an ML model of a dielectric-dependent hybrid + spin-orbit coupling gives the SrHfO₃/KNbO₃ interface on a (001) BaSnO₃ substrate (remark: this method failed a lab check) an Ev(first layer) - Ev(second layer) of -0.68 eV. an ML model of a dielectric-dependent hybrid + spin-orbit coupling predicts that the BaSnO₃/BaSn₀.₂₅Ti₀.₇₅O₃ interface on a (001) SrTiO₃ substrate (remark: this method failed a lab check) has an Ev(first layer) - Ev(second layer) of -0.59 eV. an ML model of a dielectric-dependent hybrid + spin-orbit coupling gives the Ba₀.₅Sr₀.₅ZrO₃/Ba₀.₅Sr₀.₅Hf₀.₂₅Ti₀.₇₅O₃ interface on a (001) LaGaO₃ substrate (remark: this method failed a lab check) an Ev(first layer) - Ev(second layer) of -0.43 eV. an ML model of a dielectric-dependent hybrid + spin-orbit coupling predicts that the Ba₀.₅Pb₀.₅Hf₀.₅Ti₀.₅O₃/KTa₀.₇₅Nb₀.₂₅O₃ interface on a (001) CaSnO₃ substrate (remark: this method failed a lab check) has an Ev(first layer) - Ev(second layer) of 0.86 eV. an ML model of a dielectric-dependent hybrid + spin-orbit coupling predicts that the BaTiO₃/PbSnO₃ interface on a (001) NdScO₃ substrate (remark: this method failed a lab check) has an Ev(first layer) - Ev(second layer) of -0.24 eV. an ML model of a dielectric-dependent hybrid + spin-orbit coupling predicts that β-Al0.5In0.5GaO3/β-Al0.25In0.25Ga1.5O3 on β-Al0.25In0.25Ga1.5O3(010) (remark: this method failed a lab check) has an Ev(first layer) - Ev(second layer) of 0.18 eV. an ML model of a dielectric-dependent hybrid + spin-orbit coupling gives PbHfO3/Ca0.5Pb0.5SnO3 on KTa0.75Nb0.25O3(001) (remark: this method failed a lab check) an Ev(first layer) - Ev(second layer) of 0.03 eV. an ML model of a dielectric-dependent hybrid + spin-orbit coupling predicts that La0.5Bi0.5AlO3/NaSbO3 on KTaO3(001) (remark: this method failed a lab check) has an Ev(first layer) - Ev(second layer) of 0.75 eV. an ML model of a dielectric-dependent hybrid + spin-orbit coupling gives AgNbO3/PbHf0.5Ti0.5O3 on NdGaO3(001) (remark: this method failed a lab check) an Ev(first layer) - Ev(second layer) of -0.09 eV. an ML model of a dielectric-dependent hybrid + spin-orbit coupling predicts that the PbHf₀.₅Sn₀.₅O₃/CaSnO₃ interface on a (001) BaSnO₃ substrate (remark: this method failed a lab check) has an Ev(first layer) - Ev(second layer) of 1.17 eV. an ML model of a dielectric-dependent hybrid + spin-orbit coupling predicts that the β-Al₁.₂₅In₀.₅Ga₀.₂₅O₃/β-Al₁.₂₅In₀.₂₅Ga₀.₅O₃ interface on a (010) β-Al₀.₂₅Ga₁.₇₅O₃ substrate (remark: this method failed a lab check) has an Ev(first layer) - Ev(second layer) of 0.01 eV. an ML model of a dielectric-dependent hybrid + spin-orbit coupling gives the Y₀.₅Bi₀.₅ScO₃/PbTiO₃ interface on a (001) SrTiO₃ substrate (remark: this method failed a lab check) an Ev(first layer) - Ev(second layer) of -0.08 eV. an ML model of a dielectric-dependent hybrid + spin-orbit coupling predicts that the β-Al₁.₅In₀.₂₅Ga₀.₂₅O₃/β-Al₁.₂₅In₀.₂₅Ga₀.₅O₃ interface on a (2̄01) β-Al₁.₂₅Ga₀.₇₅O₃ substrate (remark: this method failed a lab check) has an Ev(first layer) - Ev(second layer) of -0.06 eV. an ML model of a dielectric-dependent hybrid + spin-orbit coupling predicts that the Sr₀.₅Pb₀.₅Zr₀.₂₅Ti₀.₇₅O₃/SrZr₀.₅Sn₀.₅O₃ interface on a (001) PbHfO₃ substrate (remark: this method failed a lab check) has an Ev(first layer) - Ev(second layer) of 1.49 eV. an ML model of a dielectric-dependent hybrid + spin-orbit coupling gives β-In0.25Ga1.75O3/β-Al1.25Ga0.75O3 on β-Ga2O3(−201) (remark: this method failed a lab check) an Ev(first layer) - Ev(second layer) of 0.41 eV. an ML model of a dielectric-dependent hybrid + spin-orbit coupling gives the β-Al₁.₂₅In₀.₂₅Ga₀.₅O₃/β-AlIn₀.₂₅Ga₀.₇₅O₃ interface on a (001) β-AlGaO₃ substrate (remark: this method failed a lab check) an Ev(first layer) - Ev(second layer) of -0.08 eV. an ML model of a dielectric-dependent hybrid + spin-orbit coupling predicts that the β-AlIn₀.₅Ga₀.₅O₃/β-AlGaO₃ interface on a (010) β-Al₀.₅Ga₁.₅O₃ substrate (remark: this method failed a lab check) has an Ev(first layer) - Ev(second layer) of 0.00 eV. an ML model of a dielectric-dependent hybrid + spin-orbit coupling gives the BaSn₀.₂₅Ti₀.₇₅O₃/LaGaO₃ interface on a (001) SrHf₀.₂₅Ti₀.₇₅O₃ substrate (remark: this method failed a lab check) an Ev(first layer) - Ev(second layer) of 0.03 eV. an ML model of a dielectric-dependent hybrid + spin-orbit coupling predicts that SrZr0.5Ti0.5O3/CaZr0.75Ti0.25O3 on KNb0.25Sb0.75O3(001) (remark: this method failed a lab check) has an Ev(first layer) - Ev(second layer) of 0.15 eV. an ML model of a dielectric-dependent hybrid + spin-orbit coupling predicts that the La₀.₅Bi₀.₅ScO₃/BiAl₀.₅Y₀.₅O₃ interface on a (001) Sr₀.₅Pb₀.₅ZrO₃ substrate (remark: this method failed a lab check) has an Ev(first layer) - Ev(second layer) of 0.03 eV. an ML model of a dielectric-dependent hybrid + spin-orbit coupling gives the LaAl₀.₇₅Sc₀.₂₅O₃/NaTa₀.₅Sb₀.₅O₃ interface on a (001) PrScO₃ substrate (remark: this method failed a lab check) an Ev(first layer) - Ev(second layer) of 0.35 eV. an ML model of a dielectric-dependent hybrid + spin-orbit coupling predicts that the La₀.₅Y₀.₅ScO₃/NaSbO₃ interface on a (001) La₀.₅Y₀.₅AlO₃ substrate (remark: this method failed a lab check) has an Ev(first layer) - Ev(second layer) of 1.10 eV. an ML model of a dielectric-dependent hybrid + spin-orbit coupling gives the SrHf₀.₅Ti₀.₅O₃/La₀.₅Y₀.₅ScO₃ interface on a (001) LaScO₃ substrate (remark: this method failed a lab check) an Ev(first layer) - Ev(second layer) of -0.09 eV. an ML model of a dielectric-dependent hybrid + spin-orbit coupling predicts that the KTaO₃/LaAl₀.₇₅Y₀.₂₅O₃ interface on a (001) KTa₀.₂₅Nb₀.₇₅O₃ substrate (remark: this method failed a lab check) has an Ev(first layer) - Ev(second layer) of -0.12 eV. an ML model of a dielectric-dependent hybrid + spin-orbit coupling predicts that the β-(Al₀.₆₂₅Ga₀.₃₇₅)₂O₃/β-Al₁.₂₅In₀.₅Ga₀.₂₅O₃ interface on a (001) β-AlGaO₃ substrate (remark: this method failed a lab check) has an Ev(first layer) - Ev(second layer) of -0.24 eV. an ML model of a dielectric-dependent hybrid + spin-orbit coupling predicts that the Sr₀.₅Ca₀.₅SnO₃/Ba₀.₅Sr₀.₅TiO₃ interface on a (001) SrTiO₃ substrate (remark: this method failed a lab check) has an Ev(first layer) - Ev(second layer) of -1.09 eV. an ML model of a dielectric-dependent hybrid + spin-orbit coupling gives the BaZrO₃/Sr₀.₅Pb₀.₅TiO₃ interface on a (001) BiScO₃ substrate (remark: this method failed a lab check) an Ev(first layer) - Ev(second layer) of -1.32 eV. an ML model of a dielectric-dependent hybrid + spin-orbit coupling gives CaSn0.25Ti0.75O3/Sr0.5Pb0.5Hf0.25Ti0.75O3 on LaScO3(001) (remark: this method failed a lab check) an Ev(first layer) - Ev(second layer) of -1.01 eV. an ML model of a dielectric-dependent hybrid + spin-orbit coupling predicts that KNbO3/LaAl0.5Y0.5O3 on BaSnO3(001) (remark: this method failed a lab check) has an Ev(first layer) - Ev(second layer) of 0.35 eV. an ML model of a dielectric-dependent hybrid + spin-orbit coupling gives the SrTiO₃/PbTi₀.₇₅Ge₀.₂₅O₃ interface on a (001) KTaO₃ substrate (remark: this method failed a lab check) an Ev(first layer) - Ev(second layer) of -0.78 eV. an ML model of a dielectric-dependent hybrid + spin-orbit coupling gives the β-Ga₂O₃/β-Al₀.₇₅In₀.₅Ga₀.₇₅O₃ interface on a (2̄01) β-Al₁.₅In₀.₅O₃ substrate (remark: this method failed a lab check) an Ev(first layer) - Ev(second layer) of -0.31 eV. an ML model of a dielectric-dependent hybrid + spin-orbit coupling gives AgNbO3/PbZr0.5Ge0.5O3 on SrTiO3(001) (remark: this method failed a lab check) an Ev(first layer) - Ev(second layer) of 0.05 eV.